Surrogate-model predictions

## silicon, S substituting for Si beside Cl at a Si site
ML-estimated HSE06 results
binding energy for all-neutral constituents: 2.7 eV

## α-quartz SiO2, extra H atom between lattice sites and the Na interstitial on neighbouring sites
estimated HSE06 results
binding energy (positive if they attract) (between neutral defects): 4.47 eV